| crystal | symmetry | functional | resistivity–mean free path product along the worst axis [×10⁻¹⁶ Ω m²] |
|---|---|---|---|
| Cr3Fe4 | I4/mmm | ML-DFT (r2SCAN) | 39.7 |